Compound, Space group, System, Theory, Remark, Result
CdSbTb, P6_3/mmc, (11-20) surface, ML-DFT (r2SCAN), -, surface energy 0.69 J/m²
amorphous Si24C12N16H48 (density 2.166 g/cm³), -, -, ML-DFT (r2SCAN), a learned potential made the glass, static dielectric constant 6.10
InRhTi, Pnma, (001) surface, ML-DFT (r2SCAN), -, work function 4.09 eV
"junction between InAs and Ga0.625Al0.375As0.875Sb0.125, strained to GaSb (001)", -, -, ML-HSE06 with spin–orbit coupling, this method failed a lab check, hole barrier from the first layer into the second -0.23 eV
AlK3S3, P2_1/c, -, ML-hybrid DFT (HSE06), -, electronic permittivity 3.20
"junction between InxAl1−xP (x = 0.375) and AlAs1−xPx (x = 0.5), strained to GaAs (001)", -, -, ML-HSE06 with spin–orbit coupling, this method failed a lab check, hole barrier from the first layer into the second -0.08 eV
InN2Zr6, P4_2/mnm, -, ML-DFT (r2SCAN), -, plasma frequency 2.84 eV
Zn2P2O7 (zinc pyrophosphate), C2/m, aluminum-for-zinc substitution, ML-r2SCAN with HSE06 band edges, further charges may be stable, transition level above valence band (+1/0) 5.51 eV